Surrogate-model predictions

Crystal; Space group; System; Method; Remark; Result
alpha-alumina; -; Cu_i–V_Al; ML-HSE06; shallow levels aren't counted; (0/−1) CTL above the VBM 1.96 eV
monoclinic HfO2; P21/c; Ca on Hf's site next to I on O's site; ML-estimated HSE06; shallow levels aren't counted; (+1/−1) CTL above the VBM 1.79 eV